Surrogate-model predictions

According to ML-estimated r2SCAN+rVV10, AgGaTe<sub>2</sub> (101) [I-42d] covered by CaSO<sub>4</sub> (100) [Cmcm] has an interfacial work of separation of 0.2 J/m².
According to ML-estimated r2SCAN+rVV10, CdSe (110) [F-43m] covered by NdHg (110) [Pm-3m] (remark: this method failed a lab check: work of separation) has an interfacial work of separation of 1.1 J/m².
According to ML-estimated r2SCAN+rVV10, R-3c Ni3C(01-12) on P63/mmc Cr2AlC(0001) has an interfacial work of separation of 4.8 J/m².
According to ML-estimated r2SCAN+rVV10, Im-3m Li(111) on F-43m InP(110) (remark: this method failed a lab check: work of separation) has an interfacial work of separation of 1.9 J/m².
According to ML-estimated r2SCAN+rVV10, BaCu<sub>4</sub>S<sub>3</sub> (010) [Cmcm] covered by Ta<sub>3</sub>N<sub>5</sub> (001) [Cmcm] has an interfacial work of separation of 1.2 J/m².
At the ML-estimated r2SCAN+rVV10 level, MgAu (110) [Pm-3m] covered by CoSi<sub>2</sub> (111) [Fm-3m] shows an interfacial work of separation of 2.2 J/m².
At the ML-estimated r2SCAN+rVV10 level, Pm-3m YPt3(110) on Fm-3m Ir(100) shows an interfacial work of separation of 4.5 J/m².
According to ML-estimated r2SCAN+rVV10, Nb<sub>2</sub>AlC (0001) [P6<sub>3</sub>/mmc] covered by CoSi (111) [P2<sub>1</sub>3] has an interfacial work of separation of 5.1 J/m².
At the ML-estimated r2SCAN+rVV10 level, GeO<sub>2</sub> (10-11) [P3<sub>1</sub>21] covered by TiSe (10-10) [P6<sub>3</sub>/mmc] (remark: this method failed a lab check: work of separation) shows an interfacial work of separation of 1.5 J/m².
According to ML-estimated r2SCAN+rVV10, ZrIr<sub>3</sub> (100) [Pm-3m] covered by Mo<sub>2</sub>B (001) [I4/mcm] has an interfacial work of separation of 6.8 J/m².
According to ML-estimated r2SCAN+rVV10, P-1 HfZrO4(110) [baddeleyite (110)] on P-3m1 HfS2(0001) has an interfacial work of separation of 0.5 J/m².
According to ML-estimated r2SCAN+rVV10, P-3m1 MgCl2(0001) on Fm-3m K2S(111) has an interfacial work of separation of 0.1 J/m².
At the ML-estimated r2SCAN+rVV10 level, Zr<sub>5</sub>Te<sub>6</sub> (11-20) [P-3m1] covered by Pt<sub>2</sub>Ge<sub>3</sub> (201) [Pnma] shows an interfacial work of separation of 1.9 J/m².
At the ML-estimated r2SCAN+rVV10 level, CdP<sub>2</sub> (100) [Pna2<sub>1</sub>] covered by HfO<sub>2</sub> (210) [Pca2<sub>1</sub>] shows an interfacial work of separation of 1.2 J/m².
According to ML-estimated r2SCAN+rVV10, MnTe (10-12) [P6<sub>3</sub>/mmc] covered by LaCuOS (101) [P4/nmm] has an interfacial work of separation of 1.3 J/m².
According to ML-estimated r2SCAN+rVV10, LiTl (110) [Pm-3m] covered by Mg (0001) [P6<sub>3</sub>/mmc] has an interfacial work of separation of 1.2 J/m².
According to ML-estimated r2SCAN+rVV10, BiCuS<sub>2</sub> (001) [Pnma] covered by Bi<sub>2</sub>O<sub>2</sub>S (110) [Pnnm] has an interfacial work of separation of 0.5 J/m².
According to ML-estimated r2SCAN+rVV10, BeTe (100) [F-43m] covered by Li<sub>2</sub>Te (111) [Fm-3m] has an interfacial work of separation of 0.5 J/m².
According to ML-estimated r2SCAN+rVV10, AlInN<sub>2</sub> (010) [Pmc2<sub>1</sub>] [wurtzite (10-10)] covered by Rh (100) [Fm-3m] (remark: this method failed a lab check: work of separation) has an interfacial work of separation of 3 J/m².
At the ML-estimated r2SCAN+rVV10 level, MoO<sub>3</sub> (100) [Pnma] covered by Fe (110) [Im-3m] (remark: this method failed a lab check: work of separation) shows an interfacial work of separation of 2 J/m².
At the ML-estimated r2SCAN+rVV10 level, Pm-3m RuAl(100) on I-42d MgGeP2(101) (remark: this method failed a lab check: work of separation) shows an interfacial work of separation of 4.5 J/m².
At the ML-estimated r2SCAN+rVV10 level, Pd<sub>2</sub>Ge (11-21) [P-62m] covered by Hf<sub>2</sub>Te (001) [C2/m] shows an interfacial work of separation of 1.8 J/m².
At the ML-estimated r2SCAN+rVV10 level, the La (111)/YVO<sub>4</sub> (110) interface (remark: this method failed a lab check: a work of adhesion's change between two substrates) shows an interfacial work of separation of 1.5 J/m².
According to ML-estimated r2SCAN+rVV10, LaOS (201) [Cmce] covered by NdMg<sub>2</sub> (110) [Fd-3m] (remark: this method failed a lab check: work of separation) has an interfacial work of separation of 2.1 J/m².